Estimates, from a fitted model

ML-estimated refractive index [Be$_{4}$KP$_{3}$] = 3.05